Machine-learning estimates, not calculations

formula  theory  remark  result
Pm-3m CsBr(110) on I41/amd HfSiO4(100)  ML-r2SCAN+rVV10  -  work of separation (WoS) 0.64 J/m2
P21/m HfTe3(001) on P4/mmm Ba2Nb5O9(001)  ML-r2SCAN+rVV10  -  work of separation (WoS) 1.22 J/m2
tetragonal Ba<sub>3</sub>SiO<sub>5</sub>(110) with a cubic K<sub>2</sub>Te(111) overlayer  ML-r2SCAN+rVV10  -  work of separation (WoS) 0.72 J/m2
cubic Li<sub>2</sub>Te(110) with a rhombohedral NaTmS<sub>2</sub>(10-14) overlayer  ML-r2SCAN+rVV10  -  work of separation (WoS) 0.48 J/m2
rhombohedral Sb<sub>2</sub>TeSe<sub>2</sub>(0001) with a rhombohedral MoS<sub>2</sub>(0001) overlayer  ML-r2SCAN+rVV10  -  work of separation (WoS) 0.3 J/m2
tetragonal Ba<sub>3</sub>SiO<sub>5</sub>(001) with a rhombohedral LiPb(01-12) overlayer  ML-r2SCAN+rVV10  this method failed a lab check: work of separation  work of separation (WoS) 0.59 J/m2
P4/mmm Ba2Nb5O9(001) on I41/amd YPO4(110)  ML-r2SCAN+rVV10  this method failed a lab check: work of separation  work of separation (WoS) 0.91 J/m2
cubic HoHg(110) with a cubic Ir(111) overlayer  ML-r2SCAN+rVV10  -  work of separation (WoS) 3.8 J/m2
rhombohedral AgInO<sub>2</sub>(11-20) with a hexagonal Pr(0001) overlayer  ML-r2SCAN+rVV10  this method failed a lab check: work of separation  work of separation (WoS) 2.82 J/m2
tetragonal NaMgAs(001) with a tetragonal SrTiN<sub>2</sub>(001) overlayer  ML-r2SCAN+rVV10  -  work of separation (WoS) 0.59 J/m2
Cd(0001) on NiGe(011) (MnP structure)  ML-r2SCAN+rVV10  this method has passed no lab check, and failed one on pairs that react  interfacial cleavage energy 1.41 J/m2
cubic ZrB<sub>12</sub>(111) with a cubic Pt(100) overlayer  ML-r2SCAN+rVV10  -  work of separation (WoS) 5.06 J/m2
tetragonal CuBSe<sub>2</sub>(110) with a trigonal Ti<sub>2</sub>O(0001) overlayer  ML-r2SCAN+rVV10  this method failed a lab check: work of separation  work of separation (WoS) 2.9 J/m2
hexagonal ZrTe(11-20) with a cubic CoSi<sub>2</sub>(111) overlayer  ML-r2SCAN+rVV10  -  work of separation (WoS) 2.18 J/m2
orthorhombic Co<sub>2</sub>Si(100) with a tetragonal HfH<sub>2</sub>(112) overlayer  ML-r2SCAN+rVV10  -  work of separation (WoS) 4.28 J/m2
Pnma Ni2Ge(100) on P63/mcm Hf5Ge3(0001)  ML-r2SCAN+rVV10  -  work of separation (WoS) 3.93 J/m2